Estimates, from a fitted model

Columns: ML-estimated volume per atom V₀ [Å³]; ML-estimated thermal conductivity κ [W/(m K)]
Na1.5Li1.5N (sodium lithium nitride) (Pm-3m) = 15.63, 5.6
N2H8PS3F (Pna21) = 12.45, 1.11
ZrH6P3O9 = 11.56, 2.30
KNdZnTe3 (potassium neodymium zinc telluride) = 33.9, 0.93
Ag5.5K0.5PO5Cl = 15.88, 0.67
Cu3K3Sb2 (copper potassium antimonide) = 27.8, 1.60
EuO12Ga6 = 11.12, 4.56
PbYO2I (I4/mmm) = 21.6, 1.44
NbPO (P21/c) = 13.34, 8.5
K2BSi4O10F = 13.19, 1.81
Ce3F2Se2SbO4 = 17.69, 1.56
Zn7P3 = 18.25, 2.98
NdAs2Ru2.4Ni0.6 = 16.49, 11.1
H8ZrS2I2O4 = 15.62, 1.31
Al2H6Se3O12 = 10.37, 2.18
TaReSi0.99La0.01 = 14.91, 7.4